Neural-network predictions for possibly hypothetical materials:

Ge2ON2(110)/Sr2Nb2O7(010) heterojunction; ML-r2SCAN+rVV10 with HSE06 band edges; valence band offset Ev(film) − Ev(substrate) 1.3 eV
RuGe(100)/ZnO(10-10) heterojunction; ML-r2SCAN+rVV10 with HSE06 band edges; valence band offset Ev(film) − Ev(substrate) 2.1 eV
NaBiO3(0001)/SrZnO2(001) heterojunction; ML-r2SCAN+rVV10 with HSE06 band edges; valence band offset Ev(film) − Ev(substrate) -1.8 eV
P43212 Cu2S(101) on I4/mmm Li2CN2(101); ML-r2SCAN+rVV10 with HSE06 band edges; valence band offset Ev(film) − Ev(substrate) 1.0 eV
PbS(100)/OsAs2(010) heterojunction; ML-r2SCAN+rVV10 with HSE06 band edges; valence band offset Ev(film) − Ev(substrate) 0.6 eV
CaSc2O4(100)/AgIn5Se8(001) heterojunction; ML-r2SCAN+rVV10 with HSE06 band edges; valence band offset Ev(film) − Ev(substrate) -0.3 eV
Fm-3m KBr(100) on Immm CsS(011); ML-r2SCAN+rVV10 with HSE06 band edges; valence band offset Ev(film) − Ev(substrate) -2.6 eV
I4/mcm BaTe2(112) on Fm-3m CaF2(111); ML-r2SCAN+rVV10 with HSE06 band edges; valence band offset Ev(film) − Ev(substrate) 6.0 eV
Pnma SrSnO3(010) on Fd-3m C(111); ML-r2SCAN+rVV10 with HSE06 band edges; valence band offset Ev(film) − Ev(substrate) -1.1 eV
R3m KNO3(11-20) on P2/c ScTaO4(110), fit 2; ML-r2SCAN+rVV10 with HSE06 band edges; valence band offset Ev(film) − Ev(substrate) -0.8 eV
hexagonal GaN(11-20)/Bi2O2Se(112) heterojunction, fit 2; ML-r2SCAN+rVV10 with HSE06 band edges; valence band offset Ev(film) − Ev(substrate) -0.6 eV
Sc2Te3(001)/MgGeP2(101) heterojunction; ML-r2SCAN+rVV10 with HSE06 band edges; valence band offset Ev(film) − Ev(substrate) 0.8 eV
Sb2Te3(0001)/KLuS2(0001) heterojunction; ML-r2SCAN+rVV10 with HSE06 band edges; valence band offset Ev(film) − Ev(substrate) -0.3 eV
Bi4Si3O12(110)/YNiSb(110) heterojunction; ML-r2SCAN+rVV10 with HSE06 band edges; valence band offset Ev(film) − Ev(substrate) -3.1 eV
XeIF7(110)/La2Hf2O7(110) heterojunction; ML-r2SCAN+rVV10 with HSE06 band edges; valence band offset Ev(film) − Ev(substrate) -2.0 eV
F-43m CdSe(100) on R-3m Al4C3(0001); ML-r2SCAN+rVV10 with HSE06 band edges; valence band offset Ev(film) − Ev(substrate) -0.4 eV